Learned estimates of DFT results for possibly hypothetical materials

With ML-RPBE, we obtain for the (11-2) surface of NbRh6Ir2 (C2/m) a RPBE adsorption energy of CO of -1.95 eV.

With an ML model of the study of adsorption in HSE06+D4 (starting from r2SCAN's structures), we obtain for the (110) surface plane of tetragonal La5Te4 (I4/m) an adsorption energy of hydrogen from HSE06 with the D4 dispersion correction of -0.93 eV.

Calculations on the (101) surface plane of tetragonal BaAgCdF (P4/nmm) with ML-RPBE yield a RPBE adsorption energy of CH3 of 1.04 eV.

Calculations on the (10-10) surface plane of hexagonal Nb2PdAl3 (P63/mmc) with ML-r2SCAN yield a r²SCAN ΔE_ads(H) of -0.92 eV.

Calculations on the (010) surface plane of orthorhombic NaTa3Sn5 (Cmcm) with an ML model of the study of adsorption in HSE06 (starting from r2SCAN+rVV10's structures) yield a ΔE_ads(CO) at the HSE06 level of -0.99 eV.

With ML-r2SCAN, we obtain for the (100) surface plane of orthorhombic Ba3Y2SiSn3Pt4 (Pmc21) a r²SCAN ΔE_ads(O) of -1.88 eV.

With an ML model of the study of adsorption in HSE06+D4 (starting from r2SCAN+rVV10's structures), we obtain for the (11-24) surface plane of hexagonal Ni3Si (P63/mmc) an energy of adsorption of CO from the D4-corrected HSE06 hybrid functional of -2.14 eV.

Calculations on the (100) surface plane of orthorhombic CaLaCuS3 (Pnma) with an ML model of the study of adsorption in HSE06 (starting from r2SCAN's structures) yield a ΔE_ads(H2O) at the HSE06 level of -0.83 eV.

Calculations on the (100) surface plane of tetragonal AgAuAl4 (I-4m2) with ML-RPBE yield a RPBE adsorption energy of N of -0.84 eV.

Calculations on the (001) surface plane of tetragonal Ba12SrO6(O2)7 (I4/mmm) with ML-RPBE yield a RPBE adsorption energy of CO of -0.68 eV.

With ML-RPBE, we obtain for the (210) surface plane of orthorhombic MnPtGa (Pnma) a RPBE adsorption energy of C of 3.10 eV.

Calculations on the (10-12) surface plane of hexagonal La4VCrGe4 (P63mc) with an ML model of the study of adsorption in HSE06 (starting from r2SCAN's structures) yield an adsorption energy E_ads of H at the HSE06 level of -0.97 eV.